ML-r²SCAN+rVV10 with HSE06 band edges predicts that Li(110) on YF3(111) (β-YF3 structure) has an n-type barrier height of 2.31 eV.